Surrogate-model predictions

Formula  Method  Ideal work of separation (W_sep) [J m⁻²]
Im-3m Nb(100) on P-3m1 SiTe2(0001)  estimated r²SCAN+rVV10  3.31